Estimated by a model fitted to DFT

{"compound": "m-HfO2", "system": "substitutional Se on the O site adjacent to the Si_O substitutional defect", "method": "ML-HSE06", "equilibrium binding energy at the conduction band's bottom [eV]": 0.72}
{"compound": "4H-SiC", "space_group": "P63mc", "system": "Pd at a Si site paired with interstitial Mn", "method": "ML-predicted HSE06", "binding energy (positive if they attract) (Fermi level at the valence band's top) [eV]": 1.09}
{"compound": "β-Ga2O3", "system": "phosphorus in place of one oxygen atom next to tin on the gallium site", "method": "surrogate HSE06", "remark": "shallow levels aren't counted", "+4/+2 ionization level above the VBM [eV]": 1.35}
{"compound": "crystalline InGaZnO4, with Ga and Zn ordered in rows", "system": "vacant In site immediately neighbouring an interstitial Co atom", "method": "ML-predicted HSE06", "fixed-charge binding energy for v_In(0) + Co_i(+2) → v_In–Co_i(+2) [eV]": 2.9}
{"compound": "alpha-Al2O3", "space_group": "R-3c", "system": "nearest-neighbour pair of a single Be atom replacing Al and I at a site normally held by O", "method": "ML-predicted HSE06", "fixed-charge binding energy (q = 0) [eV]": 1.71}
{"compound": "zinc-blende GaAs", "system": "one F atom in an interstitial position and one Zn atom in place of a host Ga atom on neighbouring sites", "method": "ML-estimated HSE06", "remark": "shallow levels aren't counted", "0/-2 thermodynamic level (from VBM) [eV]": 0.61}
{"compound": "β-Si3N4", "space_group": "P63/m", "system": "nearest-neighbour configuration of the Sc-on-Si substitution and Ag at a site normally held by Si", "method": "ML-HSE06", "pair binding energy at total charge +1 [eV]": 0.63}
{"compound": "GeO2", "system": "+5 state of the Sb interstitial, α-quartz", "method": "surrogate HSE06", "migration energy [eV]": 1.53}
{"compound": "Si-I", "system": "In at a Si site next to Zn on the Si site", "method": "ML-HSE06", "binding energy with pair and constituents neutral [eV]": 1.47}
{"compound": "HfSiO4", "system": "B on interstitial sites in the +1 charge state, zircon-type", "method": "ML-r2SCAN", "hopping barrier for long-range diffusion [eV]": 1.25}
{"compound": "HfZrO4", "space_group": "Pc", "system": "Ga replacing a Zr atom paired with a Cr atom at an interstitial site, an ordered alloy", "method": "estimated HSE06", "remark": "shallow levels aren't counted", "ε(-1/-2) − E_V [eV]": 4.95}
{"compound": "rhombohedral LaAlO3", "system": "As_O-Ga_Al pair", "method": "surrogate HSE06", "binding energy (positive if they attract) (Fermi level at the conduction band's bottom) [eV]": 0.21}
{"compound": "Ge-I", "system": "B_Ge-Cu_i pair", "method": "ML-estimated HSE06", "binding energy (positive if they attract) (Fermi level at the conduction band's bottom) [eV]": 0.39}
{"compound": "bixbyite In2O3", "space_group": "Ia-3", "system": "1NN complex of one Sn atom in place of a host In atom with interstitial Cr", "method": "ML-HSE06", "remark": "shallow levels aren't counted", "transition level for +4/+3 relative to the VBM [eV]": 0.96}
{"compound": "α-quartz SiO2", "system": "nearest-neighbor pair of a C atom at an interstitial site and a B atom occupying a Si site", "method": "ML-HSE06", "binding energy of the complex formed via B_Si(-1) + C_i(0) → B_Si–C_i(-1) [eV]": 1.03}
{"compound": "zinc-blende GaP", "system": "Br_i [+1]", "method": "ML-estimated HSE06", "long-range migration barrier [eV]": 1.16}